These calculated values have been blurred a little, so none is exact.

[approximate r²SCAN] The segregation energy at the deepest site for Ag in Ru at 550 K is -1.0 eV.
Within approximate r²SCAN, the segregation energy at the deepest site for Zn in the Ta matrix (T = 800 K) comes to -0.8 eV.
Note that the approximate r²SCAN segregation energy at the deepest site for N in W at 400 K is -3.5 eV.
Note on Y in Co at 450 K: segregation energy at the deepest site with approximate r²SCAN is about -3.20 eV.
This section concerns Mn in the Cu matrix (T = 900 K), whose segregation energy at the deepest site in approximate r²SCAN is about -0.6 eV.
For the segregation energy at the deepest site of Sc in the Ru matrix (T = 600 K), approximate r²SCAN yields -0.77 eV.
